Machine-learning estimates, not calculations

crystal; method; remark; interfacial work of separation [J m⁻²]
CaSb2O6(11-20) (P-31m)/InF3(0001) (R-3c) junction; ML-estimated r²SCAN+rVV10; -; 1.02
CaWO4(001) (I41/a)/Rh2O3(100) (Pbcn) junction; ML-estimated r²SCAN+rVV10; -; 1.96
Ta4N5(001) (I4/m)/RuGe(100) (P213) junction; ML-estimated r²SCAN+rVV10; this method failed a lab check: work of separation; 2.54
Pnma Cr3C2(001) on C2/m Pt3Si(11-1); ML-estimated r²SCAN+rVV10; -; 4.28
Zr(0001) coating on TaC(110); ML-estimated r²SCAN+rVV10; this method has passed no lab check, and failed one on pairs that react; 5.36
Co2MnSn(111) (Fm-3m)/CuI(0001)B (P63mc) junction; ML-estimated r²SCAN+rVV10; this method failed a lab check: work of separation; 1.62
Li(100) (Im-3m)/Zr3Al3C5(0001) (P63/mmc) junction; ML-estimated r²SCAN+rVV10; -; 1.77
Mg(0001) (P63/mmc)/Pd4Se(110) (P-421c) junction; ML-estimated r²SCAN+rVV10; -; 3.38
Pca21 HfO2(210) on Pnma SrZnO2(100); ML-estimated r²SCAN+rVV10; -; 1.41
Ru(10-11) (P63/mmc)/PrN(100) (Fm-3m) junction; ML-estimated r²SCAN+rVV10; this method failed a lab check: work of separation; 2.78
I4/m Ti5Te4(100) on I41/a SrMoO4(112); ML-estimated r²SCAN+rVV10; this method failed a lab check: work of separation; 0.38
Mo3Ge(111) (Pm-3n)/K2S(111) (Fm-3m) junction; ML-estimated r²SCAN+rVV10; this method failed a lab check: work of separation; 0.71
La(111) coating on β-silicon nitride-type Si3N4(0001); ML-estimated r²SCAN+rVV10; this method failed its lab check; 2.81
Mg(10-11) (P63/mmc)/RuB2(100) (Pmmn) junction; ML-estimated r²SCAN+rVV10; -; 2.73
Cr3C2(001) (Pnma)/HgIn(01-12) (R-3m) junction; ML-estimated r²SCAN+rVV10; -; 2.46
BiAlO3(11-20) (R3c)/RbSmO2(10-14) (R-3m) junction; ML-estimated r²SCAN+rVV10; -; 1.21
Pt2Ge(10-10) (P-62m)/Rb2PtS2(001) (Immm) junction; ML-estimated r²SCAN+rVV10; this method failed a lab check: work of separation; 0.59
Ta3Al2C(100) (P4132)/SrSe(100) (Fm-3m) junction; ML-estimated r²SCAN+rVV10; this method failed a lab check: work of separation; 1.07
Pm-3m ScAl3(100) on P63mc CdS(10-10); ML-estimated r²SCAN+rVV10; this method failed a lab check: work of separation; 1.12
In(101) coating on BeAl2O4(101); ML-estimated r²SCAN+rVV10; this method failed a lab check: a work of adhesion's change between two substrates; 0.71
LiTl(111) (Pm-3m)/Os(10-11) (P63/mmc) junction; ML-estimated r²SCAN+rVV10; -; 3.09
Mo5Si3(110) (I4/mcm)/CoPt(101) (P4/mmm) junction; ML-estimated r²SCAN+rVV10; -; 4.07
YbHg(110) (Pm-3m)/Ti2C(100) (Fd-3m) junction; ML-estimated r²SCAN+rVV10; -; 2.18
TbAs(100) (Fm-3m)/V2B3(111) (Cmcm) junction; ML-estimated r²SCAN+rVV10; -; 2